Machine-learning estimates, not calculations

With surrogate r2SCAN+rVV10, we obtain for rhombohedral Bi2Te2Se(0001) on rhombohedral AgScO2(0001) an interface separation energy of 0.96 J m-2.